A fitted model's guesses for possibly hypothetical materials.

Formula & Method & n-type Schottky barrier [eV] \\
\hline
La (111)/BaO (110) (rock salt structure) interface & ML-r2SCAN+rVV10 with HSE06 band edges & -0.10 \\